{"compound": "Ag2ZnSnSe2S2", "space_group": "C2", "method": "ML-r2SCAN+rVV10", "Debye temperature of the mean phonon frequency [K]": 292}
{"compound": "C14H13N3O", "space_group": "Pnma", "method": "ML-r2SCAN+rVV10", "Debye temperature of the mean phonon frequency [K]": 2153}
{"compound": "BaLaCl5", "space_group": "C2/c", "method": "ML-r2SCAN+rVV10", "Debye temperature of the mean phonon frequency [K]": 276}
{"compound": "Li2ScAsSe4", "space_group": "P2/m", "method": "ML-r2SCAN+rVV10", "Debye temperature of the mean phonon frequency [K]": 297}
{"compound": "Mg2WMoN4", "space_group": "Pmmn", "method": "ML-DFT (r2SCAN)", "Debye temperature of the mean phonon frequency [K]": 849}
{"compound": "Ca2BeO4", "space_group": "Cmmm", "method": "ML-DFT (r2SCAN)", "Debye temperature of the mean phonon frequency [K]": 776}
{"compound": "CsRbBi2", "space_group": "P212121", "method": "ML-r2SCAN+rVV10", "Debye temperature of the mean phonon frequency [K]": 125}
{"compound": "BaMoF5", "space_group": "C2/c", "method": "ML-r2SCAN+U", "Debye temperature of the mean phonon frequency [K]": 441}
{"compound": "CaCFeO6", "space_group": "P1", "method": "ML-DFT (r2SCAN)", "Debye temperature of the mean phonon frequency [K]": 903}
{"compound": "BaVCa2O7", "space_group": "Cmcm", "method": "ML-r2SCAN+U", "Debye temperature of the mean phonon frequency [K]": 643}
{"compound": "Ba2HgSe3", "space_group": "Pnma", "method": "ML-r2SCAN+rVV10", "Debye temperature of the mean phonon frequency [K]": 188}
{"compound": "TiZn3", "space_group": "Pm-3m", "method": "ML-DFT (r2SCAN)", "Debye temperature of the mean phonon frequency [K]": 313}
{"compound": "Tb4Hf5Zn4Ge8O36", "space_group": "P1", "method": "ML-DFT (r2SCAN)", "Debye temperature of the mean phonon frequency [K]": 712}
{"compound": "Ca3AgSbO6", "space_group": "R-3c", "method": "ML-DFT (r2SCAN)", "Debye temperature of the mean phonon frequency [K]": 573}
{"compound": "V3Se4", "space_group": "C2/m", "method": "ML-DFT (r2SCAN)", "Debye temperature of the mean phonon frequency [K]": 347}
{"compound": "Tm5Y3O12", "space_group": "I212121", "method": "ML-DFT (r2SCAN)", "Debye temperature of the mean phonon frequency [K]": 605}